Estimates for ideal, clean interfaces

P6₃/mmc Sr(101̄0)/Fmmm Cs₂P₃(111) was studied in ML-predicted r²SCAN+rVV10 (remark: this method failed a lab check: work of separation), where its interfacial work of separation equals 0.5 J/m².
Within ML-predicted r²SCAN+rVV10, R3c BiAlO3(11-20) on P21/c LaTaO4(001) is found to have an interfacial work of separation of 1.89 J/m².
P6₃/mmc Mg(0001)/Fm3̄m InTe(111) was studied in ML-predicted r²SCAN+rVV10, where its interfacial work of separation equals 0.98 J/m².
Fm3̄m Co₂FeAl(110)/P4̄m2 Si₃Ge(112) [diamond structure (110)] was studied in ML-predicted r²SCAN+rVV10 (remark: this method failed a lab check: work of separation), where its interfacial work of separation equals 3.48 J/m².